compound & functional & remark & W$_{sep}$ [J/m^2] \\
\hline
Ga (010) on N-terminated MoN (11$\bar{2}$0) & ML-r²SCAN+rVV10 & this method failed a lab check & 1.31 \\
Rh (111) on SnO2-terminated BaSnO$_{3}$ (001) & ML-r²SCAN+rVV10 & this method failed a lab check & 2.01 \\
Ti (0001) on ZrC (110) & ML-r²SCAN+rVV10 & this method failed a lab check & 5.29 \\
CoAl (110) on TaN-terminated ε-TaN-structured TaN (11$\bar{2}$1) & ML-r²SCAN+rVV10 & this method failed a lab check & 3.13 \\
Ag (001) on α-cristobalite-structured SiO$_{2}$ (101) & ML-r²SCAN+rVV10 & this method failed a lab check & 0.30 \\
Li(110) on N-ended TaN(10−12) (tungsten carbide structure) & ML-r²SCAN+rVV10 & this method failed a lab check & 2.39 \\
CuPd (110) on Ti-terminated CaTiO$_{3}$ (010) & ML-r²SCAN+rVV10 & this method failed a lab check & 1.31 \\
Bi (0001) on Mo$_{2}$C (110) & ML-r²SCAN+rVV10 & this method failed a lab check & 1.99 \\